| crystal | space group | case | functional | adsorption energy of OH by RPBE [eV] |
|---|---|---|---|---|
| intermetallic TaCo₆Cr | P-6m2 | (0001) face | ML-RPBE | -0.81 |